A fitted model's guesses for materials that may not exist (not simulated directly):

When a substitutional I impurity at the S site (I$_{\mathrm{S}}$) in antimony(III) sulfide (P$\bar{1}$) (growth conditions most conducive to defect formation) is calculated with ML-r²SCAN+rVV10 with HSE06 band edges (remark: further charges may be stable), the defect formation enthalpy with the Fermi energy at midgap is 1.2 eV.

We ran ML-r²SCAN+rVV10 on the Zn(0001)/ML WSSe (S side down) contact and found that its unrelaxed work of separation W$_{sep}$ is 0.4 J/m2.

When the SrHfO$_3$/AgTaO$_3$ heterojunction (substrate: SrTiO$_3$(001)) is calculated with an ML model of a dielectric-dependent hybrid + spin-orbit coupling (remark: this method failed a lab check), the CBO (AgTaO$_3$ − SrHfO$_3$) is -2.2 eV.

We ran ML-DFT (r2SCAN) on a dilute Al solute in calcium metal (Im$\bar{3}$m) and found that its solution energy E$_{sol}$ (elemental solute reference) is 0.0 eV.

When BaPbGeO$_4$ (P2$_1$2$_1$2$_1$) is calculated with ML-r²SCANh, the optical dielectric constant is 3.8.

When RuTa on amorphous HfSiO4 with 7 O/nm² between them is calculated with ML-DFT (r2SCAN) (remark: a learned potential made the glass), the unrelaxed work of separation is 1.6 J/m2.

When Li$_5$Hf$_4$Cu$_2$SnAs$_5$ (P3m1) is calculated with ML-DFT (r2SCAN), the bulk modulus K is 88 GPa.

We ran ML-r²SCAN+rVV10 on KC6HO4I2·2H2O (P21/c) and found that its m$_e$* is 3 m0.

We ran ML-RPBE on the (101) facet of Cs$_2$SrSnO$_4$ (I$\bar{4}$) and found that its *CO adsorption energy ΔE from RPBE is -0.8 eV.

We ran ML-r²SCAN+U on Lu$_3$U$_2$O$_{10}$ (C2/m) and found that its modulus of elasticity in shear is 83 GPa.

When the PbZr$_x$Ti$_{1-x}$O$_3$ (x = 0.75)/SrZr$_x$Hf$_{1-x}$O$_3$ (x = 0.25) heterojunction (substrate: BaSnO$_3$(001)) is calculated with an ML model of a dielectric-dependent hybrid + spin-orbit coupling (remark: this method failed a lab check), the VBO (PbZr$_{0.75}$Ti$_{0.25}$O$_3$ − SrZr$_{0.25}$Hf$_{0.75}$O$_3$) is 1.3 eV.

We ran ML-DFT (r2SCAN) on Tm on β-Ga2O3(-201) and found that its interfacial energy σ is -7.0 J/m2.

When MnThO4 (Imma) is calculated with ML-r²SCAN+U, with HSE06's ε∞, the static dielectric constant is 26.

We ran ML-DFT (r2SCAN) on the (130) facet of BaCu$_4$S$_4$ (I4/m) and found that its surface energy γ is 0.4 J/m2.

We ran ML-HSE06 + spin-orbit coupling on the AlAs/MgS$_{1-x}$Te$_x$ (x = 0.6875) heterojunction (substrate: GaP(001)) (remark: this method failed a lab check) and found that its VBO (AlAs − MgS$_{0.3125}$Te$_{0.6875}$) is 0.0 eV.

We ran ML-DFT (r2SCAN) on Ba$_6$La$_5$Ga$_3$Au$_6$ (F$\bar{4}$3m) and found that its bulk modulus K is 37 GPa.

We ran ML-r²SCAN, from the Fermi surface on Cu$_{14}$Se$_7$S (Cmm2) and found that its mean plasma frequency is 1.5 eV.

When As on O's site in Al2SiO5 (Pnnm) is calculated with ML-r²SCAN with HSE06 band edges (remark: further charges may be stable), the trap level E$_t$ − E$_v$ (0/−1) is 4.0 eV.

We ran ML-DFT (r2SCAN) on MgMo6S8 (P-1) and found that its modulus of elasticity in shear is 32 GPa.

We ran ML-DFT (r2SCAN) on Mg$_2$CrAg$_9$ (P4/mmm) and found that its estimated band gap is 0.0 eV.

When amorphous Se-Sb-As-Si (23 at.% Sb, 13 at.% As and 6 at.% Si, balance Se) is calculated with ML-r²SCAN+rVV10 (remark: a learned potential made the glass), the formation energy is -0.2 eV/atom.

When RaAl4Se7 (P21/m) (temperature: 300) is calculated with ML-DFT (r2SCAN), the isotopically pure average lattice thermal conductivity at room temperature (r2SCAN, BTE) is 0.6 W/(m·K).

When amorphous Se-Sb-S-As (22 at.% Sb, 16 at.% S and 12 at.% As, balance Se) is calculated with ML-r²SCAN+D3 (remark: a learned potential made the glass), the estimated bandgap energy with band tails omitted is 1.4 eV.

We ran ML-DFT (r2SCAN) on PtBe$_2$ (Fddd) and found that its electrical resistivity at 300 K is 16 μΩ-cm.